Machine-learning estimates, not calculations

At the ML-predicted DFT-HSE06 level, the (P_Ge + N_Si) complex in zinc-blende SiGe (alloy in an ordered configuration) shows a binding energy (positive if they attract) (Fermi level at the conduction band's bottom) of 1.18 eV.

At the ML-predicted DFT-HSE06 level, Ni on B's site next to interstitial O in cubic BAs (F-43m) (remark: shallow levels aren't counted) shows a transition level below conduction band (0/-1) of 1.03 eV.